Estimated by a model fitted to DFT

gallium monophosphide, O–As complex (O_P–As_Ga) | ML-HSE06 | binding energy (positive if they attract) (As_Ga(0) + O_P(0) → As_Ga–O_P(0)): 1.52 eV
cubic diamond (carbon), O–As complex (Oᵢ–As_C) | estimated HSE06 | binding energy (positive if they attract) (As_C(+1) + O_i(0) → As_C–O_i(+1)): -0.16 eV
tetragonal strontium titanium trioxide (I4/mcm), migration of the F interstitial, charge state -1 | surrogate r²SCAN | migration barrier: 1.05 eV
bixbyite diindium trioxide (Ia3̄), Si–S complex (Si_In–S_O) | surrogate HSE06 (remark: shallow levels aren't counted) | transition level above valence band (+3/+1): 1.5 eV
baddeleyite-type hafnium(IV) oxide, Ca–Ca complex (Ca_Hf–Ca_Hf) | estimated HSE06 (remark: shallow levels aren't counted) | transition level above valence band (-2/-4): 2.04 eV
sapphire (aluminum(III) oxide), Zr–Cd complex (Zr_Al–Cd_Al) | estimated HSE06 | binding energy (positive if they attract) (Cd_Al(-1) + Zr_Al(-1) → Cd_Al–Zr_Al(-2)): -0.12 eV
gallium mononitride, F–As complex (F_N–As_Ga) | surrogate HSE06 | binding energy (positive if they attract) (between neutral defects): 1.77 eV
4H-carborundum (P6₃mc), Cl–vacancy pair moving on the C sublattice, charge state +3 | ML-estimated r²SCAN | migration barrier: 4.33 eV
magnesium monoxide, vacancy–Cd complex (Vac_O–Cd_Mg) | ML-predicted HSE06 (remark: shallow levels aren't counted) | transition level above valence band (+2/+1): 2.47 eV
wurtzite ZnO (P63mc), Fe on Zn's site next to interstitial N | ML-HSE06 | binding energy (positive if they attract) (Fe_Zn(+1) + N_i(+1) → Fe_Zn–N_i(+2)): -0.19 eV
zinc-blende GaAs (F-43m), Al on Ga's site next to As on Ga's site | ML-HSE06 | binding energy (positive if they attract) (Al_Ga(0) + As_Ga(0) → Al_Ga–As_Ga(0)): 0.08 eV
orthorhombic disilicon dinitride oxide (Cmc2₁), Se–Cd complex (Se_N–Cd_Si) | ML-estimated HSE06 | binding energy (positive if they attract) (Cd_Si(-2) + Se_N(-1) → Cd_Si–Se_N(-3)): -0.49 eV
low quartz (silicon(IV) oxide), Mg–As complex (Mg_Si–As_O) | estimated HSE06 | binding energy (positive if they attract) (As_O(+2) + Mg_Si(+1) → As_O–Mg_Si(+3)): 7.44 eV
monoclinic gallium sesquioxide, Ga–Te complex (Gaᵢ–Te_O) | ML-estimated HSE06 | binding energy (positive if they attract) (Te_O(0) + Ga_i(+3) → Te_O–Ga_i(+3)): 0.47 eV
2H-tungsten(IV) selenide, N–Hf complex (N_Se–Hf_W) | surrogate HSE06 (remark: shallow levels aren't counted) | transition level above valence band (-2/-3): 1.26 eV
m-zirconium(IV) oxide, I–Ge complex (I_O–Ge_Zr) | ML-predicted HSE06 | binding energy (positive if they attract) (between neutral defects): 2.08 eV
aluminium nitride, Ta–In complex (Ta_Al–In_Al) | estimated HSE06 | binding energy (positive if they attract) (In_Al(0) + Ta_Al(-1) → In_Al–Ta_Al(-1)): 0.36 eV
cubic yttrium sesquioxide (Ia3̄), N–Cl complex (N_O–Cl_O) | ML-estimated HSE06 (remark: shallow levels aren't counted) | transition level above valence band (+1/0): 2.21 eV
monoclinic indium gallium zinc oxide (P2/m), vacancy–Zr complex (Vac_In–Zr_Ga), long-range-ordered alloy | surrogate HSE06 (remark: shallow levels aren't counted) | transition level above valence band (-1/-2): 1.23 eV
rhombohedral lithium metatantalate (R3c), migration of the Pt interstitial, charge state +2 | ML-estimated HSE06 | migration barrier: 2.17 eV
elemental silicon, Fe–Se complex (Feᵢ–Se_Si) | estimated HSE06 | binding energy (positive if they attract) (Se_Si(+1) + Fe_i(0) → Se_Si–Fe_i(+1)): 0.43 eV
anatase (titanium(IV) oxide), Nb–Hf complex (Nb_Ti–Hf_Ti) | ML-predicted HSE06 | binding energy (positive if they attract) (Fermi level at mid-gap): -0.05 eV
zinc monoselenide, Se–P complex (Se_Zn–P_Se) | estimated HSE06 | binding energy (positive if they attract) (P_Se(-1) + Se_Zn(+1) → P_Se–Se_Zn(0)): 1.04 eV
2H-MoS2 (P63/mmc), La on Mo's site next to P on Mo's site | ML-predicted HSE06 (remark: shallow levels aren't counted) | transition level above valence band (0/-1): 0.55 eV